# Learned estimates of DFT results for possibly hypothetical materials

amorphous Co85Si15 oxide was studied in ML-r2SCAN (remark: a learned potential made the glass), where its static dielectric constant equals 11.6.
Ge(OH)Br (#143) was studied in ML-r2SCAN+rVV10, where its formation energy equals -0.94 eV/atom.
Mn2Co21Se6 (#225) was studied in ML-r2SCAN, where its mean linear thermal expansion at 300 K equals 16.0 ppm/K.
Pm-3m RuAl(110) on P3221 SiO2(10-10) was studied in ML-r2SCAN+rVV10 with HSE06 band edges (remark: this method failed a lab check), where its electron barrier equals 3.64 eV.
Within an ML model of a learned potential, a-GaGeSe (atomic ratio Ga:Ge:Se = 11:4:85) is found to have a density of 4.21 g/cm³.
Li3AlCrO5 (#33) was studied in ML-r2SCAN+U+rVV10, where its predicted band gap equals 2.02 eV.
Nb2AlC on Si(001), with segregated Ge was studied in ML-r2SCAN with HSE06 band edges (remark: this method failed a lab check), where its electron barrier equals 0.31 eV.
The (100) surface of WP2Se7 (P21) (from the bulk band edges) was studied in ML-HSE06, where its ionization energy equals 5.83 eV.
Within ML-r2SCAN, SrCa2IrO6 (#11) is found to have an electronic permittivity by r2SCAN of 6.50.
Within ML-HSE06 + spin-orbit coupling, an InAlSb (In fraction 0.1875)/Al0.125Ga0.875As0.375Sb0.625 heterostructure, pseudomorphic on In0.8125Al0.1875As(001) (remark: this method failed a lab check) is found to have an electron barrier from the first layer into the second of -0.46 eV.
amorphous Pd56N44 was studied in ML-r2SCAN (remark: a learned potential made the glass), where its formation energy equals 0.28 eV/atom.
MgMn3O4 (P-4m2) was studied in ML-r2SCAN+rVV10 and PBEsol+U, where its static dielectric constant equals 8.7.
Ba4Ir2Ga3 (C2/m) was studied in ML-r2SCAN, where its plasma frequency equals 2.47 eV.
MgBeSi2N4 (#7) (temperature: 300) was studied in ML-r2SCAN, where its mean lattice thermal conductivity with one isotope of each element at 300 K by the Boltzmann equation in r2SCAN equals 65 W/(m K).
Within ML-r2SCAN, NbVMo4W12 (#12) is found to have a plasma frequency of 6.47 eV.
CaIn2Ga2PbF12 (#149) was studied in ML-HSE06, where its electronic permittivity equals 2.53.